Output of a DFT surrogate for possibly hypothetical materials (not simulated directly).

When MgSc2In3Au3 (Pnma, orthorhombic) is calculated with ML-DFT-r2SCAN, the bulk modulus is 90 GPa.